Estimated by a model fitted to DFT

Crystal & Functional & Remark & Interfacial work of separation [J m-2] \\
\hline
Er (101̄0)/CaGeN₂ (110) interface & estimated r2SCAN+rVV10 & this method failed a lab check: work of separation & 2.8 \\
Pt₂Te₃ (0001)/BAs (111)A interface & estimated r2SCAN+rVV10 & this method failed a lab check: work of separation & 0.4 \\
Ho₂O₂Se (0001)/ZnTiO₃ (0001) interface & estimated r2SCAN+rVV10 & - & 1.1 \\
Mo₃B₂ (100)/V₂AlC (0001) interface & estimated r2SCAN+rVV10 & - & 5.4 \\